Compound & Symmetry & System & Functional & Result \\
\hline
triclinic Re₃Se₄F & #2 & calculated at 300 K & ML-r2SCAN+rVV10 & isotopically pure κph 5 W/mK \\
orthorhombic RaHfN₂ & #64 & - & ML-r²SCAN & average lattice thermal conductivity κL at 300 K without isotope scattering (Boltzmann transport equation, r2SCAN) 3 W/mK \\
orthorhombic dicalcium silicide & #62 & calculated at 300 K & ML-r²SCAN & isotopically pure κph 2.4 W/mK \\
rhombohedral GaFeTi(PO₄)₃ & #161 & calculated at 300 K & ML-r2SCAN+U & isotopically pure κph 2.9 W/mK \\
monoclinic CaMgSnF₆ & #4 & calculated at 300 K & ML-r2SCAN+U & isotopically pure κph 1.2 W/mK \\
hexagonal LiMgTa₂HO₄ & #188 & calculated at 300 K & ML-r²SCAN & isotopically pure κph 14 W/mK \\
monoclinic Al₂Si₂S₇ & #12 & calculated at 300 K & ML-r²SCAN & isotopically pure κph 6 W/mK \\
MoPdO4 & P-1 & at 300 K & ML-r2SCAN+U & isotopically pure κph 8 W/mK \\